Surrogate-model predictions

Calculations on As on Si's site next to Pt on C's site in 4H-SiC with ML-predicted HSE06 (remark: shallow levels aren't counted) yield a position of the +3/+2 level above the VBM of 0.14 eV.
With surrogate HSE06, we obtain for substitutional As on the N sublattice next to Re at a Ga site in wurtzite GaN (P63mc) (remark: shallow levels aren't counted) a thermodynamic +3/+2 level above the valence band of 0.62 eV.
With surrogate HSE06, we obtain for a complex of a vacancy left by a missing Zn atom and interstitial Ni at nearest-neighbour separation in wurtzite ZnO (remark: shallow levels aren't counted) a thermodynamic charge transition level (+1/0) from the valence band of 0.43 eV.
With estimated HSE06, we obtain for a complex of P at a site normally held by In and an interstitial F atom at nearest-neighbour separation in ZB InP (remark: shallow levels aren't counted) a +1/-1 level, VBM-referenced of 1.24 eV.
Calculations on one Ba atom in place of a host Y atom next to the N_O substitutional defect in C-type Y2O3 with estimated HSE06 (remark: shallow levels aren't counted) yield a +3/+1 level relative to the VBM of 1.62 eV.
With ML-predicted HSE06, we obtain for B on Ce's site next to Nb on Ce's site in ceria (CeO2) (Fm-3m) (remark: shallow levels aren't counted) a position of the -1/-2 level above the VBM of 3.35 eV.
Calculations on interstitial Cu next to interstitial Li in α-quartz SiO2 with estimated HSE06 (remark: shallow levels aren't counted) yield a transition level for 0/-2 relative to the VBM of 7.76 eV.
With ML-HSE06, we obtain for the In_Mg-La_Mg pair in MgO (Fm-3m) (remark: shallow levels aren't counted) a thermodynamic +1/0 level above the valence band of 6.16 eV.
Calculations on Nb on Zn's site next to interstitial Li in zinc-blende ZnS with ML-HSE06 (remark: shallow levels aren't counted) yield a position of the +2/+1 level above the VBM of 1.97 eV.
With estimated HSE06, we obtain for Mg substituting for Ga in the first coordination shell of Sc occupying one Ga site in β-Ga2O3 (remark: shallow levels aren't counted) a ε(+1/0) above the valence band maximum of 0.45 eV.
Calculations on Te in place of one O atom next to a Cu interstitial in monoclinic HfO2 with ML-HSE06 (remark: shallow levels aren't counted) yield a +4/+2 charge-state transition energy above the VBM of 1.5 eV.
Calculations on Be on La's site next to Sr on La's site in hexagonal La2O3 with estimated HSE06 (remark: shallow levels aren't counted) yield a 0/-2 thermodynamic level (from VBM) of 1.28 eV.
With ML-estimated HSE06, we obtain for a nearest-neighbor pair of a Sn_Zr substitution and a Cu_Zr substitution in monoclinic ZrO2 (remark: shallow levels aren't counted) a -1/-2 level, VBM-referenced of 2.04 eV.